According to ML-r2SCAN+U and HSE06, SrVF6 (P-1, triclinic) has a static k value of 11.2.

According to ML-DFT-r2SCAN, Lu2Ti3 (Cmcm, orthorhombic) has a resistivity ρ at 300 K of 134 μΩ-cm.

According to ML-r2SCAN+rVV10, U2FeGe2 (Cmcm, orthorhombic) has a predicted electronic band gap of 0.00 eV.

According to ML-DFT-r2SCAN, LaOs2 on ZnO(10-10) has an energy per unit interface area of -3.03 J/m2.